ML-RPBE predicts that the ZnSc₅Se₄ (132) surface (#87) has an adsorption energy of N by RPBE of -0.99 eV.